Predictions of a model fitted to DFT for real and hypothetical materials (not calculations)

[ML-r²SCAN] Mg2Ni7 [C2/m], (40-1) surface: surface energy = 1.95 J/m²
[ML-HSE] ZnCs3H5 [No. 140], strontium on the cesium site (SrCs) (remark: further charges may be stable): transition level above valence band (+1/0) = 3.49 eV
[ML-HSE] ordered Na0.5Li0.5DyS2 [No. 8], sodium self-interstitial (Na_i) (remark: further charges may be stable; 4f levels left out): transition level above valence band (+1/0) = 2.80 eV
[ML-r²SCAN+rVV10 with HSE06 band edges] CaAgSbTe3 [P21/m], Ge on Sb's site (remark: further charges may be stable): transition level above valence band (0/-1) = 0.00 eV
[ML-r²SCAN+rVV10] Al (111) on top of Sm2O2S (0001) (remark: this method failed a lab check): work of separation = 0.93 J/m²
[ML-r²SCAN] AuTa2(107) slab [No. 139]: surface energy = 2.34 J/m²
[ML-HSE] SnInLiSe4 [No. 82]: estimated band gap = 2.38 eV
[ML-r²SCAN] WUBa4O10 [No. 14]: formation energy = -3.15 eV per atom
[ML-r²SCAN+U] Cu3Nb7O19 [R3m]: shear modulus = 43.6 GPa
[an ML model of a dielectric-dependent hybrid + spin-orbit coupling] La0.5Bi0.5ScO3/K0.5Na0.5NbO3 heterojunction grown on KNbO3(001) (remark: this method failed a lab check): hole barrier from the first layer into the second = 0.75 eV
[ML-r²SCAN on a learned potential's paths] Co2La3Si3 [No. 63], lanthanum hopping between interstitial positions, path: the easiest: migration barrier = 0.65 eV
[ML-r²SCAN+rVV10 with HSE06 band edges] Ca(001) on Li3PO4(110) (lithiophosphate structure): electron barrier = 2.46 eV